Approximate values from a learned model:

Task: estimate the ML model of the study of a defect (r2SCAN, against HSE06's band edges, with one trapped carrier's self-interaction removed) result for Ni on Al's site in RbAlS2 (C2/c) (remark: further charges may be stable).
Answer: defect formation energy (DFE) with E_F at the center of the band gap, under defect-favoring growth conditions 0.6 eV

Task: estimate the ML-r2SCAN+U+rVV10 result for Li2RbMnCl6 (lithium rubidium manganese chloride) (P-1).
Answer: formation energy per atom -1.8 eV/atom

Q: What does ML-DFT-HSE06 give for CaSnP2 (calcium tin phosphide) (P-1)?
A: The predicted band-gap energy is 1.4 eV.

Task: estimate the ML-r2SCAN+rVV10 result for Ti(0001) (P63/mmc) grown on YIr2(110) (Fd-3m) (remark: this method failed a lab check).
Answer: separation work 5.4 J/m²

Q: What does ML-DFT-r2SCAN give for Pb8Se7S (F-43m)?
A: The rigidity modulus is 23 GPa.

Task: estimate the ML-r2SCAN+rVV10 with HSE06 band edges result for V(110) on MoO3(100) (molybdite structure).
Answer: n-type SBH 0.3 eV

Task: estimate the ML-DFT-r2SCAN result for Ca13InSn3SbAs12 (P1).
Answer: formation energy per atom -1.1 eV/atom

Task: estimate the ML-DFT-r2SCAN result for amorphous germanium-antimony-selenium-sulfur (11 at.% Ge, 29 at.% Sb, 53 at.% Se and 7 at.% S) (remark: a learned potential made the glass).
Answer: static relative permittivity ε_r 18